Provenance: each value below was estimated by a machine-learned model emulating the named method, and none was calculated or measured. Some random noise has been added.

Property: segregation energy; system: the H interstitial in the interfacial region of AuCu<sub>3</sub>/Si(001) (remark: an idealized interface); estimated r2SCAN value: about -0.9 eV.
This section concerns an extra Ta atom between lattice sites at the interface that Si(111) forms with PdCu<sub>3</sub> (relaxed from COD 5910109) (remark: an idealized interface), whose dopant segregation energy (best interface site relative to the semiconductor interior, negative if the interface is preferred) in estimated r2SCAN is about -2.1 eV.
According to estimated r2SCAN, the dopant segregation energy (best interface site relative to the semiconductor interior, negative if the interface is preferred) for a substitutional Zn atom placed at the a-SnO<sub>2</sub>-on-Si(001) interface (remark: an idealized interface; a learned potential made the glass) equals -1.55 eV.
In the estimated r2SCAN description of Ti<sub>3</sub>Pd<sub>5</sub> (relaxed from COD 1522190) on Si(110) with As on the Si sublattice at the interface (remark: an idealized interface), the segregation energy (minimum dopant energy over interface sites minus its energy within the semiconductor) is -0.55 eV.
